Estimated by a model fitted to DFT

Task: estimate the ML-predicted r2SCAN result for Ni migration by the interstitial mechanism in ZrO2 [P21/c] (monoclinic, charge +1).
Answer: migration barrier 2.54 eV

Task: estimate the ML-estimated r2SCAN result for the Fe_C-V_C pair carrying total charge 0 in diamond.
Answer: kinetic barrier to long-range diffusion 7.97 eV

Q: What does surrogate r2SCAN give for the I_O-V_O pair in the +1 charge state in Al2O3 (corundum)?
A: The diffusion barrier is 4.69 eV.

Q: What does ML-estimated r2SCAN give for the interstitial As atom [+3] in TiO2 (anatase)?
A: The long-range migration barrier is 1.38 eV.

Q: What does ML-predicted HSE06 give for vanadium interstitial migration in zincblende zinc monosulfide (+1 charge state)?
A: The migration barrier is 1.05 eV.

Task: estimate the ML-r2SCAN result for the +1 state of In_int in β-Ga2O3.
Answer: migration barrier 0.93 eV

Q: What does ML-predicted HSE06 give for the +3 state of interstitially diffusing Mo in SiC (4H)?
A: The migration barrier is 3.02 eV.

Task: estimate the estimated r2SCAN result for the +4 state of mobile interstitial Ru in HfO2 (monoclinic).
Answer: kinetic barrier to long-range diffusion 3.18 eV

Q: What does estimated r2SCAN give for O migration by the vacancy mechanism in CdTe [F-43m] (zinc-blende, on Te's site, paired with a vacancy of Te, charge +2)?
A: The migration barrier is 1.24 eV.

Task: estimate the ML-r2SCAN result for Fe_Ge with a neighbouring V_Ge, q = -4 in GeO2 (rutile).
Answer: diffusion barrier 2.74 eV

Q: What does surrogate r2SCAN give for mobile interstitial La, q = +1 in GaSb (zinc-blende)?
A: The migration enthalpy is 1.36 eV.